Machine-learning estimates, not calculations

formula; method; remark; result
cubic RuAl (110) on a cubic TmAu (110) substrate; surrogate r²SCAN+rVV10; -; ideal work of separation (W_sep) 3.4 J/m2
hexagonal MnBi (10-10) on a hexagonal NiAs (10-10) substrate; surrogate r²SCAN+rVV10; -; ideal work of separation (W_sep) 1.25 J/m2
face-centered cubic Pt (110) on a tetragonal CuAu (001) substrate; surrogate r²SCAN+rVV10; -; ideal work of separation (W_sep) 4.1 J/m2
tetragonal K2PtCl4 (001) on a monoclinic ScTaO4 (11-1) substrate; surrogate r²SCAN+rVV10; -; ideal work of separation (W_sep) 0.26 J/m2
Pm-3m TmAu(111) on P63mc KSnAs(10-10); surrogate r²SCAN+rVV10; this method failed a lab check: work of separation; ideal work of separation (W_sep) 1.51 J/m2
tetragonal AgGaS2 (110) on a rhombohedral SmSI (0001) substrate; surrogate r²SCAN+rVV10; -; ideal work of separation (W_sep) 0.18 J/m2
tetragonal WB (001) on a cubic Fe (110) substrate; surrogate r²SCAN+rVV10; -; ideal work of separation (W_sep) 5.15 J/m2
Pmmn RuB2(001) on Fm-3m Al(111); surrogate r²SCAN+rVV10; -; ideal work of separation (W_sep) 4.11 J/m2
cubic LaZn (100) on a cubic TiN (100) substrate; surrogate r²SCAN+rVV10; -; ideal work of separation (W_sep) 1.69 J/m2
hexagonal Ta2AlC (0001) on a tetragonal Pd4Se (001) substrate; surrogate r²SCAN+rVV10; -; ideal work of separation (W_sep) 5.27 J/m2
face-centered cubic Al (100) on a rhombohedral HgIn (01-12) substrate; surrogate r²SCAN+rVV10; -; ideal work of separation (W_sep) 1.34 J/m2
TaN (10-10) (P-6m2) on a cubic Li2AgSb (100) substrate; surrogate r²SCAN+rVV10; this method failed a lab check: work of separation; ideal work of separation (W_sep) 1.35 J/m2
Zr (0001)/B-terminated W2B (001); surrogate r²SCAN+rVV10; this method has passed no lab check, and failed one on pairs that react; separation work 4.72 J/m2
hexagonal Hf2S (0001) on a body-centered cubic Li (100) substrate; surrogate r²SCAN+rVV10; -; ideal work of separation (W_sep) 2.3 J/m2
hexagonal MoP (10-11) on an orthorhombic BaPdS2 (110) substrate; surrogate r²SCAN+rVV10; this method failed a lab check: work of separation; ideal work of separation (W_sep) 1.67 J/m2
hexagonal Ru (0001) on an ε-ZnO2H2 (001) substrate; surrogate r²SCAN+rVV10; this method failed a lab check: work of separation; ideal work of separation (W_sep) 1.41 J/m2
B2 HoHg (100) on a tetragonal MnIr (110) substrate; surrogate r²SCAN+rVV10; -; ideal work of separation (W_sep) 3.53 J/m2
Pm-3m ThRh3(110) on Fd-3m Lu2Ti2O7(110); surrogate r²SCAN+rVV10; this method failed a lab check: work of separation; ideal work of separation (W_sep) 1.62 J/m2
hexagonal MoC (10-10) on an orthorhombic Nb5B6 (010) substrate; surrogate r²SCAN+rVV10; -; ideal work of separation (W_sep) 5.42 J/m2
rhombohedral Bi (01-15) on a rhombohedral SmSI (0001) substrate; surrogate r²SCAN+rVV10; this method failed a lab check: work of separation; ideal work of separation (W_sep) 0.23 J/m2
cubic ZrB12 (111) on a cubic TiRu (110) substrate; surrogate r²SCAN+rVV10; -; ideal work of separation (W_sep) 5.56 J/m2
rhombohedral KPrS2 (0001) on a tetragonal AgInSe2 (101) substrate; surrogate r²SCAN+rVV10; -; ideal work of separation (W_sep) 0.4 J/m2
Cmcm TiSi2(010) on I4/mmm Sr2TiO4(001); surrogate r²SCAN+rVV10; this method failed a lab check: work of separation; ideal work of separation (W_sep) 1.28 J/m2
P63/mmc Pm(0001) on Fddd Sc2S3(001); surrogate r²SCAN+rVV10; this method failed a lab check: work of separation; ideal work of separation (W_sep) 1.74 J/m2
tetragonal Ti5Si4 (001) on a cubic Ag2O (100) substrate; surrogate r²SCAN+rVV10; this method failed a lab check: work of separation; ideal work of separation (W_sep) 4.94 J/m2
orthorhombic SrSn (001) on a hexagonal K3As (0001) substrate; surrogate r²SCAN+rVV10; this method failed a lab check: work of separation; ideal work of separation (W_sep) 0.41 J/m2
rhombohedral Bi (01-12) on a cubic SrTe (100) substrate; surrogate r²SCAN+rVV10; this method failed a lab check: work of separation; ideal work of separation (W_sep) 0.45 J/m2
orthorhombic BaAg2 (011) on a cubic ZrN (100) substrate; surrogate r²SCAN+rVV10; -; ideal work of separation (W_sep) 1 J/m2
Fd-3m SrPd2(111) on I4/mmm Sr4P2O(001); surrogate r²SCAN+rVV10; this method failed a lab check: work of separation; ideal work of separation (W_sep) 1.62 J/m2
orthorhombic ScSi (010) on a tetragonal MnAl (001) substrate; surrogate r²SCAN+rVV10; -; ideal work of separation (W_sep) 2.78 J/m2
cubic LaSe (100) on a defect chalcopyrite ZnAl2Te4 (100) substrate; surrogate r²SCAN+rVV10; this method failed a lab check: work of separation; ideal work of separation (W_sep) 0.74 J/m2
Im-3m Nb(110) on Fm-3m SnTe(100); surrogate r²SCAN+rVV10; this method failed a lab check: work of separation; ideal work of separation (W_sep) 2.69 J/m2